KNa3(SeO3)2 [P-3] by ML-r2SCAN shifted to the HSE06 gap → birefringence at 589 nm 0.12
Tl3MnBr7 [P4/mbm] by ML-r2SCAN+U+rVV10 shifted to the HSE06 gap → birefringence at 589 nm 0.19
K6O2IBr [P4/mmm] by ML-r2SCAN+rVV10 shifted to the HSE06 gap → birefringence at 589 nm 0.019
AgF3 [P-3m1] by ML-r2SCAN shifted to the HSE06 gap → birefringence at 589 nm 0.5
Zn(NH3)2(NH2)I [P21/c] by ML-r2SCAN+rVV10 shifted to the HSE06 gap → birefringence at 589 nm 0.06
Sr6N3Cl2F [P-3m1] by ML-r2SCAN shifted to the HSE06 gap → birefringence at 589 nm 0.03
CsYIn2Cl6 [R3] by ML-r2SCAN+rVV10 shifted to the HSE06 gap → birefringence at 589 nm 0.024
C3H16Cd2N2O14Zn3 [P-1] by ML-r2SCAN+rVV10 shifted to the HSE06 gap → birefringence at 589 nm 0.05
SbVO5 [C2/c] by ML-r2SCAN shifted to the HSE06 gap → birefringence at 589 nm 0.10
C18H12Br2S4 [P21/c] by ML-r2SCAN+rVV10 shifted to the HSE06 gap → birefringence at 589 nm 0.8
Ba3YPuCuSe2S7 [P21/m] by ML-r2SCAN+rVV10 shifted to the HSE06 gap → birefringence at 589 nm 0.4
InTi3O6 [Cmmm] by ML-r2SCAN+U shifted to the HSE06 gap → birefringence at 589 nm 0.7
Ra2Ge2As3P [C2] by ML-r2SCAN shifted to the HSE06 gap → birefringence at 589 nm 0.5
Cs2MgZnP2 [P2/m] by ML-r2SCAN+rVV10 shifted to the HSE06 gap → birefringence at 589 nm 0.4
BTeO3(NO3) [Cmce] by ML-r2SCAN+rVV10 shifted to the HSE06 gap → birefringence at 589 nm 0.22
Ge22H29BO4 [P1] by ML-r2SCAN+rVV10 shifted to the HSE06 gap → birefringence at 589 nm 0.17
Ba2CdMo3F16 [C2/c] by ML-r2SCAN+U shifted to the HSE06 gap → birefringence at 589 nm 0.03
AlSnPaO6 [P-31c] by ML-r2SCAN shifted to the HSE06 gap → birefringence at 589 nm 0.05
C10H11IClNO3 [P21] by ML-r2SCAN+rVV10 shifted to the HSE06 gap → birefringence at 589 nm 0.21
CeTiO4 [P-1] by ML-r2SCAN shifted to the HSE06 gap → birefringence at 589 nm 0.15
C23H13Br2NO [P-1] by ML-r2SCAN+rVV10 shifted to the HSE06 gap → birefringence at 589 nm 1.0
Ca2VWO6 [P-1] by ML-r2SCAN+U shifted to the HSE06 gap → birefringence at 589 nm 0.7
Bi7Ti4NbO21 [C2] by ML-r2SCAN shifted to the HSE06 gap → birefringence at 589 nm 0.06
Rb3Hf2TlBr2 [P1] by ML-r2SCAN+rVV10 shifted to the HSE06 gap → birefringence at 589 nm 1.0
AgMn2O4 [P-1] by ML-r2SCAN+U shifted to the HSE06 gap → birefringence at 589 nm 0.4
Na2AgAsO4 [Pmn21] by ML-r2SCAN shifted to the HSE06 gap → birefringence at 589 nm 0.03
ThTa2O7 [C2/m] by ML-r2SCAN shifted to the HSE06 gap → birefringence at 589 nm 0.10
TlIrCr2O8 [P21/c] by ML-r2SCAN+U shifted to the HSE06 gap → birefringence at 589 nm 0.7
NaTlMo2O8 [P-3m1] by ML-r2SCAN shifted to the HSE06 gap → birefringence at 589 nm 0.05
MgZn2Br6 [P422] by ML-r2SCAN+rVV10 shifted to the HSE06 gap → birefringence at 589 nm 0.016
RbKPtSe2 [Imm2] by ML-r2SCAN+rVV10 shifted to the HSE06 gap → birefringence at 589 nm 1.0
CsRb2LaO3 [C2/m] by ML-r2SCAN shifted to the HSE06 gap → birefringence at 589 nm 0.07